Surrogate-model predictions for materials that may not exist (not calculations).

| Formula | Space group | System | Functional | Electron work function [eV] |
|---|---|---|---|---|
| Ti7As2RuO8 | C2/m | (100) surface | ML-DFT (r2SCAN) | 3.89 |